Surrogate-model predictions

Task: estimate the estimated r2SCAN+rVV10 result for CoB(001) (Pnma) on a Ni2Si(001) (Pnma) substrate.
Answer: work of separation per unit area 4.6 J m-2

Task: estimate the estimated r2SCAN+rVV10 result for ZrS(001) (P4/nmm) on a SrPd2(100) (Fd-3m) substrate.
Answer: work of separation per unit area 1.43 J m-2

Task: estimate the estimated r2SCAN+rVV10 result for CuZn(110)/N-terminated MoN(11−20) (δ-MoN structure) (remark: this method has passed no lab check, and failed one on pairs that react).
Answer: interface separation energy 1.26 J m-2

Q: What does estimated r2SCAN+rVV10 give for LaCu2(0001) (P6/mmm) on a Na2Se(111) (Fm-3m) substrate (remark: this method failed a lab check: work of separation)?
A: The work of separation per unit area is 0.58 J m-2.

Task: estimate the estimated r2SCAN+rVV10 result for Fm-3m NiSi2(110) on Pa-3 SrN2O6(110) (remark: this method failed a lab check: work of separation).
Answer: work of separation per unit area 0.78 J m-2

Q: What does estimated r2SCAN+rVV10 give for Ta2AlC(0001) (P63/mmc) on a ZrSi2(010) (Cmcm) substrate?
A: The work of separation per unit area is 5.44 J m-2.

Task: estimate the estimated r2SCAN+rVV10 result for P6/mmm ScB2(10-11) on P63/mmc Ti(10-10).
Answer: work of separation per unit area 3.87 J m-2

Task: estimate the estimated r2SCAN+rVV10 result for Rh(001) on WSi2(001) (molybdenum disilicide structure) (remark: this method has passed no lab check, and failed one on pairs that react).
Answer: interface separation energy 5.58 J m-2

Q: What does estimated r2SCAN+rVV10 give for Ru5Si3(110) (Pbam) on a Rb2O(110) (Fm-3m) substrate (remark: this method failed a lab check: work of separation)?
A: The work of separation per unit area is 1.55 J m-2.

Task: estimate the estimated r2SCAN+rVV10 result for W(111) (Im-3m) on a TlBr(110) (Pm-3m) substrate (remark: this method failed a lab check: work of separation).
Answer: work of separation per unit area 1.33 J m-2

Q: What does estimated r2SCAN+rVV10 give for K(100) (Im-3m) on a Ni(100) (Fm-3m) substrate?
A: The work of separation per unit area is 1.17 J m-2.

Task: estimate the estimated r2SCAN+rVV10 result for CaCrO4(101) (I41/amd) on a ZnAl2S4(110) (Fd-3m) substrate.
Answer: work of separation per unit area 0.59 J m-2

Q: What does estimated r2SCAN+rVV10 give for Pm-3m ZrRh3(100) on Pm-3m ZrRu(110)?
A: The work of separation per unit area is 4.59 J m-2.

Task: estimate the estimated r2SCAN+rVV10 result for K2PtS2(011) (Immm) on a SiSe2(010) (Ibam) substrate.
Answer: work of separation per unit area 0.23 J m-2

Q: What does estimated r2SCAN+rVV10 give for Nb3Si2(110) (P4/mbm) on a TmAu(110) (Pm-3m) substrate?
A: The work of separation per unit area is 3.28 J m-2.

Q: What does estimated r2SCAN+rVV10 give for Rb2Se(111) (Fm-3m) on a MgMoN2(0001) (P63/mmc) substrate?
A: The work of separation per unit area is 1.26 J m-2.

Q: What does estimated r2SCAN+rVV10 give for FeNi3(110) (Pm-3m) on a KMgF3(110) (Pm-3m) substrate (remark: this method failed a lab check: work of separation)?
A: The work of separation per unit area is 0.66 J m-2.

Q: What does estimated r2SCAN+rVV10 give for Sn(101) (I41/amd) on a NiSb(0001) (P63/mmc) substrate?
A: The work of separation per unit area is 2.72 J m-2.

Task: estimate the estimated r2SCAN+rVV10 result for SnTe(111) (Fm-3m) on a Mg4Ta2O9(0001) (P-3c1) substrate.
Answer: work of separation per unit area 0.41 J m-2

Q: What does estimated r2SCAN+rVV10 give for Fm-3m Pt(100) on Cmcm CrB(111)?
A: The work of separation per unit area is 4.68 J m-2.

Task: estimate the estimated r2SCAN+rVV10 result for P-6m2 MoP(10-10) on P63/mmc CuScO2(10-10) (remark: this method failed a lab check: work of separation).
Answer: work of separation per unit area 0.75 J m-2

Q: What does estimated r2SCAN+rVV10 give for Pt2Ge3(100) (Pnma) on an InSe(0001) (R3m) substrate (remark: this method failed a lab check: work of separation)?
A: The work of separation per unit area is 0.77 J m-2.

Q: What does estimated r2SCAN+rVV10 give for Pt(110) (Fm-3m) on a PdCoO2(01-15) (R-3m) substrate?
A: The work of separation per unit area is 2.98 J m-2.

Task: estimate the estimated r2SCAN+rVV10 result for CuPd(110)/CaWO4(001) (scheelite structure) (remark: this method failed a lab check: a work of adhesion's change between two substrates).
Answer: interface separation energy 0.65 J m-2